{"compound": "C3Lu2Y2", "space_group": "#5", "system": "interchange of one Y atom and one C atom, charge: 0", "method": "ML-r2SCAN", "energy to exchange two nearby atoms [eV]": 6.7}